Rough figures, taken from calculations and perturbed at random

Compound, Case, Functional, Binding energy (positive if they attract) (Fermi level at mid-gap) [eV]
m-HfO₂, Lu_Hf-La_Hf, approximate HSE06, 0.31